| crystal | space group | case | theory | remark | charge-state transition level (1+/0) referenced to the VBM [eV] |
|---|---|---|---|---|---|
| NaLi7CeO6 | Pmmm, no. 47 | Ce_Li | ML-r2SCAN with HSE06 band edges | further charges may be stable | 3.61 |
| C8H4F3N | P21/c, no. 14 | V_F | ML-HSE06 hybrid DFT | further charges may be stable | 1.45 |
| Ti2Pt2SnSi | Pm | Co on Si's site | ML-r2SCAN with HSE06 band edges | further charges may be stable | 0.30 |
| LaFeO3 | Pnma, no. 62 | V_O | ML-DD-RSH-CAM | further charges may be stable | 3.30 |
| Al3AsS3 | Cm, no. 8 | V_Al | ML-HSE06 hybrid DFT | further charges may be stable | 0.42 |
| Cd3Te2Se | Cc | In on Cd's site | ML-r2SCAN+rVV10 with HSE06 band edges | further charges may be stable | 1.47 |
| Mg2Sn2As3P | C2, no. 5 | V_As | ML-HSE06 hybrid DFT | further charges may be stable | 0.60 |
| WMoS4 | Cmm2 | interstitial H | ML-HSE06 hybrid DFT | further charges may be stable | 0.98 |
| BaEr2S4 | Pnma, no. 62 | Ba_i | ML-r2SCAN with HSE06 band edges | further charges may be stable; 4f levels left out | 2.55 |
| Ni(NO3)2 | C2/c | C on N's site | ML-r2SCAN with HSE06 band edges | further charges may be stable | 0.79 |
| BaBi2B4O10 | P21/c, no. 14 | Ho_Ba | ML-DD-RSH-CAM | further charges may be stable; 4f levels left out | 4.34 |
| BeZn2S3 | Fdd2, no. 43 | Li_Zn | ML-r2SCAN with HSE06 band edges | further charges may be stable | 0.23 |